Estimated by a model fitted to DFT

{"compound": "hexagonal La2O3", "space_group": "P-3m1", "system": "Ca on La's site next to Y on La's site", "method": "surrogate HSE06", "binding energy (positive if they attract) (Ca_La(-1) + Y_La(0) → Ca_La–Y_La(-1)) [eV]": 0.08}